Compound  Space group  System  Functional  Remark  Result
a-Te-Ge-Se-Fe (31 at.% Ge, 15 at.% Se and 10 at.% Fe, balance Te)  -  -  ML-r²SCAN+rVV10  a learned potential made the glass  density 5.22 g/cm³
MgSb2  P4_32_12  -  ML-r²SCAN+rVV10  -  energy of formation -0.21 eV/atom
B8H2Cl5N  P21/m  -  ML-r²SCAN+rVV10  -  mean electron mass 2.06 m_e
BaAu4Ga4  I4/m  (101) surface  ML-DFT (r2SCAN)  -  work function 3.43 eV
Yb3Ge5/ZnO(000-1) contact  -  -  ML-DFT (r2SCAN)  -  interface energy -2.47 J/m²
Cd(0001) on AlF3(11−20)  -  -  ML-r²SCAN+rVV10  this method failed a lab check  work of separation 0.22 J/m²
YTiCo  P4/nmm  -  ML-DFT (r2SCAN)  -  bulk modulus 91 GPa
BiMg2Se3F  C2/m  -  ML-r²SCAN+rVV10  -  bulk modulus 50.7 GPa
Rh(001) on InTaO4(010)  -  -  ML-r²SCAN+rVV10  this method failed a lab check  work of separation 1.73 J/m²
Ti3Al3SbAs7  Pnnm  -  ML-hybrid DFT (HSE06)  -  estimated band gap 0.00 eV
crystalline TaZrN2 on an a-Al2O3 substrate, with 7 interfacial O atoms per nm²  -  -  ML-DFT (r2SCAN)  a learned potential made the glass; this method failed a lab check  effective work function 4.85 eV
AuPdAl4  R-3m  -  ML-DFT (r2SCAN)  -  shear modulus 41.8 GPa